Task: estimate the ML-r2SCAN meta-GGA result for SrGa2O3S in P1.
Answer: electron effective mass 0.37 m_e